Q: What does ML-r2SCAN+rVV10 give for single-layer MoSe2 supported on CuZn (110)?
A: The unrelaxed work of separation is 0.67 J/m².

Q: What does ML-r2SCAN+rVV10 give for single-layer WSi2N4 supported on Ag (111)?
A: The unrelaxed work of separation is 0.45 J/m².

Task: estimate the ML-r2SCAN+rVV10 result for single-layer ZrSe2 supported on CoSi2 (111).
Answer: unrelaxed work of separation 0.69 J/m²

Task: estimate the ML-r2SCAN+rVV10 result for single-layer h-BN supported on HfSiS.
Answer: unrelaxed work of separation 0.28 J/m²

Task: estimate the ML-r2SCAN+rVV10 result for single-layer BiOI supported on Ag (100).
Answer: unrelaxed work of separation 0.50 J/m²

Q: What does ML-r2SCAN+rVV10 give for single-layer WSi2N4 supported on MoSi2 (110)?
A: The unrelaxed work of separation is 0.37 J/m².

Q: What does ML-r2SCAN+rVV10 give for monolayer Bi2Te3 on Hf(10-10)?
A: The unrelaxed work of separation is 3.95 J/m².

Task: estimate the ML-r2SCAN+rVV10 result for single-layer ZrS2 supported on PdBi2.
Answer: unrelaxed work of separation 0.47 J/m²

Q: What does ML-r2SCAN+rVV10 give for single-layer α-In2Se3 (tetrahedral In down) supported on In (101)?
A: The unrelaxed work of separation is 0.32 J/m².

Task: estimate the ML-r2SCAN+rVV10 result for single-layer SnSe supported on 1T-TaS2.
Answer: unrelaxed work of separation 0.39 J/m²

Q: What does ML-r2SCAN+rVV10 give for single-layer MoSSe (Se side down) supported on graphite?
A: The unrelaxed work of separation is 0.33 J/m².

Task: estimate the ML-r2SCAN+rVV10 result for single-layer GeS supported on Pt (111).
Answer: unrelaxed work of separation 2.30 J/m²

Task: estimate the ML-r2SCAN+rVV10 result for single-layer GaSe supported on Bi (0001).
Answer: unrelaxed work of separation 0.23 J/m²

Task: estimate the ML-r2SCAN+rVV10 result for monolayer Bi2Se3 on Ir(100).
Answer: unrelaxed work of separation 3.33 J/m²

Task: estimate the ML-r2SCAN+rVV10 result for single-layer α-In2Se3 (octahedral In down) supported on Ga (010).
Answer: unrelaxed work of separation 1.82 J/m²

Q: What does ML-r2SCAN+rVV10 give for monolayer Bi2Te3 on RuO2(110)?
A: The unrelaxed work of separation is 0.57 J/m².

Q: What does ML-r2SCAN+rVV10 give for single-layer GeS supported on NbN (100)?
A: The unrelaxed work of separation is 1.68 J/m².

Task: estimate the ML-r2SCAN+rVV10 result for monolayer WSi2N4 on Ti2CCl2.
Answer: unrelaxed work of separation 0.29 J/m²

Q: What does ML-r2SCAN+rVV10 give for single-layer ZrNCl supported on As (01-12)?
A: The unrelaxed work of separation is 0.27 J/m².

Task: estimate the ML-r2SCAN+rVV10 result for single-layer PdS2 supported on As (0001).
Answer: unrelaxed work of separation 0.28 J/m²

Task: estimate the ML-r2SCAN+rVV10 result for single-layer WSSe (S side down) supported on Os (0001).
Answer: unrelaxed work of separation 1.36 J/m²

Task: estimate the ML-r2SCAN+rVV10 result for monolayer GaTe on Ga(010).
Answer: unrelaxed work of separation 0.41 J/m²

Task: estimate the ML-r2SCAN+rVV10 result for single-layer HfS2 supported on HfN (100).
Answer: unrelaxed work of separation 1.98 J/m²

Task: estimate the ML-r2SCAN+rVV10 result for single-layer PbI2 supported on Ti3C2Cl2.
Answer: unrelaxed work of separation 0.19 J/m²

Q: What does ML-r2SCAN+rVV10 give for single-layer BiOCl supported on Rh (111)?
A: The unrelaxed work of separation is 0.57 J/m².

Q: What does ML-r2SCAN+rVV10 give for single-layer Sb2Te3 supported on AuIn2 (111)?
A: The unrelaxed work of separation is 0.51 J/m².

Task: estimate the ML-r2SCAN+rVV10 result for single-layer WSSe (Se side down) supported on TiC (100).
Answer: unrelaxed work of separation 0.42 J/m²

Q: What does ML-r2SCAN+rVV10 give for single-layer phosphorene supported on Ca2N?
A: The unrelaxed work of separation is 1.83 J/m².

Task: estimate the ML-r2SCAN+rVV10 result for single-layer arsenene supported on Ag (100).
Answer: unrelaxed work of separation 0.82 J/m²

Task: estimate the ML-r2SCAN+rVV10 result for single-layer ZrNCl supported on Pb (111).
Answer: unrelaxed work of separation 0.33 J/m²

Task: estimate the ML-r2SCAN+rVV10 result for single-layer PbI2 supported on Ta (110).
Answer: unrelaxed work of separation 2.30 J/m²

Task: estimate the ML-r2SCAN+rVV10 result for single-layer PtS2 supported on MoSi2 (110).
Answer: unrelaxed work of separation 1.28 J/m²